This document contains no calculations or measurements, only machine-learned estimates of what each named method would give. Some random noise has been added.

Checked the ML-r2SCAN interfacial segregation energy for As at a site normally held by Si at the junction of Ti (hcp) and SiGe(001) (remark: an idealized interface) and got about -1.73 eV.
For an interstitial O atom in the interfacial region of amorphous Hf₀.₉Si₀.₁O₁.₄₅N₀.₃₆/SiGe(001) (remark: an idealized interface; a learned potential made the glass), we find the ML-r2SCAN interfacial segregation energy to be about -0.53 eV.
If ML-r2SCAN is used for Cl at an interstitial site at the Si(110) face beneath a layer of Mg (remark: an idealized interface), the resulting segregation energy is -4.9 eV.
Estimated dopant segregation energy (best interface site relative to the semiconductor interior, negative if the interface is preferred) for Bi substituting for Ge at the plane of contact between Sn (white tin) and Ge(111) (remark: an idealized interface) (ML-r2SCAN): -1.52 eV.
The ML-r2SCAN value of the bulk-to-interface segregation energy for one Fe atom in an interstitial position where PdCoO₂ meets Si(111) (remark: an idealized interface) is about -0.4 eV.
Our ML-r2SCAN estimate of the interfacial segregation energy (energy at the preferred interface site, taking the semiconductor interior as zero) for a single P atom replacing Si at the Si(001) face beneath a layer of Ni₃Ge (remark: an idealized interface) is about -0.5 eV.
Entry for the La₃In/Si(001) interface with the Ti_i defect (remark: an idealized interface): ML-r2SCAN segregation energy per dopant atom = -1.25 eV.
Here the segregation energy (best interface site versus semiconductor bulk, negative values favour pile-up) for one As atom in place of a host Si atom at the boundary between Si(111) and a film of Y₂In (remark: an idealized interface) is given by ML-r2SCAN as -1.79 eV.
Checked the ML-r2SCAN energy of segregation (dopant at the optimal interface site minus dopant in the semiconductor) for a single vanadium interstitial at an interface site in the WGe₂/Si(110) stack (remark: an idealized interface) and got -1.5 eV.
In the ML-r2SCAN description of WGe₂ on Si(110) with one Pt atom in an interstitial position at the interface (remark: an idealized interface), the solute segregation energy (energy with the dopant at its preferred interface site less that with it in the semiconductor) is -2.50 eV.
With ML-r2SCAN, the segregation energy for Bi substituting for Ge at the interface of Ru₂Si on Ge(111) (remark: an idealized interface) is -1.1 eV.
